Neural-network predictions for materials that may not exist (not simulated directly).

ML-r2SCAN, from the Fermi surface predicts that Zr5C3N2 (R-3m) has a direction-averaged plasma frequency of 5.41 eV.

ML-r²SCAN gives Zn4In8GaCuW2 (P4/mmm) a bare plasma frequency ωpl of 4.38 eV.